These calculated values have been blurred a little, so none is exact

{"formula": "monoclinic HfO2", "sg": "P21/c", "case": "S–Y complex (S(O)–Y(Hf))", "xc": "approximate HSE06", "remark": "the host may rearrange around S_O–Y_Hf(+5); S_O–Y_Hf(+5) may not be converged; the host may rearrange around S_O(+6); S_O(+6) may not be converged; a level of S_O–Y_Hf may be missing", "binding energy Eb (positive means attraction) for S(O) (q = +6) + Y(Hf) (q = -1) → (S(O)-Y(Hf)) (q = +5) [eV]": 1.41}